Surrogate-model predictions

The first-neighbour pair formed by a single Cu interstitial and the V_O defect in α-quartz SiO2 was studied in surrogate HSE06, where its binding energy (positive if they attract) (Fermi level at the conduction band's bottom) equals 0.86 eV.